Predictions of a model fitted to DFT for possibly hypothetical materials (not simulated directly):

Within ML-r2SCAN, amorphous La2O3-Y2O3-ZrO2-HfO2 (molar ratio 38:17.1:23.3:21.7) (remark: a learned potential made the glass) is found to have a static dielectric constant ε_0 of 23.4.
Within ML-r²SCAN+rVV10 with HSE06 band edges, a germanium atom occupying an aluminum lattice site (GeAl) in Cu2Al2Te3S (C2, no. 5) (remark: further charges may be stable) is found to have a charge-state transition level (1+/0) referenced to the VBM of 0.93 eV.
InGd3O5 (P212121, no. 19) was studied in ML-HSE06, where its predicted VBM–CBM gap equals 2.26 eV.
Ac2Mn2Si5Ge (P21/m) was studied in ML-r2SCAN, where its electron-phonon resistivity at 300 K equals 90 μΩ cm.
Within an ML model of a dielectric-dependent hybrid+SOC, SrHfO3/KTaO3 on LaInO3(001) (remark: this method failed a lab check) is found to have an electron barrier from the first layer into the second layer of -2.40 eV.
Sr3Pd2Ga9 (Immm) was studied in ML-r2SCAN, where its enthalpy of formation equals -0.55 eV atom⁻¹.
InSi8TcHg14 (001) (P4mm, no. 99) was studied in ML-RPBE, where its ΔE_H2O* (RPBE) equals -0.03 eV.
Within ML-r²SCAN+U, with HSE06's ε∞, Pb2NiMoO6 (Fm-3m, no. 225) is found to have a static dielectric constant ε_0 of 76.
The (100) surface of Zn2AsP (Pca21) (from the bulk band edges) was studied in ML-HSE06, where its VBM depth below vacuum equals 5.16 eV.
ZrRu3Se8 (Immm, no. 71) (300 K) was studied in ML-r2SCAN, where its phonon thermal conductivity of the isotopically pure crystal equals 9.6 W m-1 K-1.
the Al2O3–crystalline NbYN2 interface, with 4.5 O/nm² at the interface was studied in ML-r2SCAN (remark: a learned potential made the glass), where its unrelaxed work of separation equals 4.26 J m⁻².
Within ML-r2SCAN, the As–Sc antisite pair in Sc5As3Se (P63/mcm, no. 193) (charge: 0) is found to have a swap energy ΔE_swap for two nearby atoms of 5.50 eV.